Estimated by a model fitted to DFT

{"compound": "α-quartz GeO2", "space_group": "P3121", "system": "Na_i interstitial beside substitutional Ca on the Ge sublattice", "method": "ML-estimated HSE06", "binding energy (Fermi level at the conduction band's bottom) [eV]": 1.11}